# ML estimates (not first-principles results)

Calculations on ScAl3 on top of diamond(111) with ML-r2SCAN with HSE06 band edges (remark: this method failed a lab check) yield an E_c − E_F at the interface of 4.15 eV.
With ML-DFT (r2SCAN), we obtain for amorphous (Al2O3)0.354(SiO2)0.462(Ta2O5)0.185 (remark: a learned potential made the glass) a ΔE_form of -3.00 eV/atom.
Calculations on amorphous (SnO2)0.649(In2O3)0.304(Al2O3)0.047 with ML-r2SCAN+rVV10 (remark: a learned potential made the glass) yield a mass per unit volume of 6.55 g/cm^3.
Calculations on a crystalline Hf/a-HfSiO4 stack, with 2 O/nm² at the interface with ML-DFT (r2SCAN) (remark: a learned potential made the glass) yield a rigid work of separation of 2.69 J m-2.
With ML-HSE06 on a learned potential's paths, we obtain for F_i diffusion in LiBaNpF8 [I-4] (ion charge: -1, path: the easiest) a diffusion energy barrier of 0.31 eV.
Calculations on a neutral S vacancy in Mg3LiMo6S8 [P-1] (S-rich) with ML-r2SCANh yield a formation energy E_f of 3.71 eV.
Calculations on Ca2SnSe4(110) [P4122] (from the bulk band edges) with ML-DFT (r2SCAN) yield an ionization energy of 5.75 eV.
With ML-r2SCAN+rVV10, we obtain for amorphous (TiO2)0.477(Ta2O5)0.163(WO3)0.244(BaO)0.116 (remark: a learned potential made the glass) an elastic modulus of 73 GPa.
With ML-RPBE, we obtain for Rh3Zn2Ge(100) [Cmmm] an OH adsorption energy using the revised PBE functional of Hammer, Hansen and Nørskov of 0.36 eV.
With ML-DD-RSH-CAM, we obtain for a N substitutional on Se (N_Se) in HfSe3 [P21/m] (remark: further charges may be stable) an acceptor ionization energy (-/0) of 0.44 eV.
Calculations on the cubic CdSe(110)/cubic SrZrO3(110) interface with ML-r2SCAN+rVV10 with HSE06 band edges yield a valence band offset ΔE_v (positive if lower in SrZrO3) of 1.63 eV.
With ML-HSE06+SOC, we obtain for Hg0.5625Zn0.4375Se/In0.5Al0.5As on GaAs0.0625Sb0.9375(001) (remark: this method failed a lab check) a conduction band offset ΔE_c (positive if lower in Hg0.5625Zn0.4375Se) of 0.79 eV.
Calculations on the (110) surface of MgSnP2 [I-42d] with an ML model of the study of adsorption in HSE06 (starting from r2SCAN's structures) yield an E_ad of O using HSE06 of 0.15 eV.
Calculations on the In0.5Al0.0625Ga0.4375As–GaAs heterointerface, strained to InP (001) with ML-HSE06+SOC (remark: this method failed a lab check) yield a valence band offset ΔE_v (positive if lower in GaAs) of -0.20 eV.
With ML-DFT (r2SCAN), we obtain for AsVO5 [P212121] an effective mass (holes) of 6.7 mₑ.
With ML-hybrid DFT (HSE06), we obtain for Li2TcAgI7 [P213] a predicted band-gap energy of 1.75 eV.
Calculations on ErZn12 on top of Ge(111) with ML-r2SCAN with HSE06 band edges (remark: this method failed a lab check; 4f levels left out) yield an E_c − E_F at the interface of 0.50 eV.
With ML-r2SCAN+rVV10, we obtain for bilayer MnSe2 (remark: this method failed a lab check) an interfacial work of separation of 0.316 J m-2.
Calculations on amorphous Ge34Te66 with ML-r2SCAN+rVV10 (remark: a learned potential made the glass) yield a per-atom formation energy of 0.07 eV/atom.
With ML-DFT (r2SCAN), we obtain for Hf2CaAu2 [P4/mbm] a heat of formation of -0.44 eV/atom.
Calculations on amorphous Si58C42 (at.%, 2.376 g/cm3) with ML-r2SCAN+rVV10 (remark: a learned potential made the glass) yield a per-atom formation energy of 0.32 eV/atom.
With ML-DFT (r2SCAN), we obtain for Ba5Sc4Al [P4/mmm] a K_0 of 19.4 GPa.
Calculations on the Al0.3125Ga0.6875As0.9375Sb0.0625–Ga0.4375Al0.5625Sb heterointerface, strained to GaSb (001) with ML-HSE06+SOC (remark: this method failed a lab check) yield a conduction band offset ΔE_c (positive if lower in Al0.3125Ga0.6875As0.9375Sb0.0625) of 0.94 eV.
With ML-r2SCAN and HSE06, we obtain for Ba8HfZr7O24 [I4/mmm] a total (electronic + ionic) dielectric constant of 52.8.
Calculations on amorphous Hf21Si16N25H38 (1.552 g/cm3) with ML-r2SCAN+rVV10 (remark: a learned potential made the glass) yield an elastic modulus of 62 GPa.
With ML-DFT (r2SCAN), we obtain for Zr6Sc3Ta2Mn9Sn [Cmm2] a predicted band-gap energy of 0.00 eV.
Calculations on MgAl2GeN4(110) [Pmn21] with ML-r2SCAN+rVV10 yield an ionization energy of 5.24 eV.
With ML-DFT (r2SCAN), we obtain for Ag24PaO4(PO4)7 [P-1] a K_0 of 72 GPa.
With ML-DFT (r2SCAN), we obtain for Cr20Ga8Si3Pd [P3m1] a plasma frequency of 1.48 eV.
With ML-DFT (r2SCAN), we obtain for SrSnAs2(100) [I-42d] a surface energy γ of 0.50 J m-2.
With ML-DFT (r2SCAN), we obtain for amorphous Zr65Co20Al15 (remark: a learned potential made the glass) a per-atom formation energy of -0.13 eV/atom.
With ML-GW (G₀W₀@r2SCAN), we obtain for YV2InO8 [I41/amd] a predicted band-gap energy of 4.95 eV.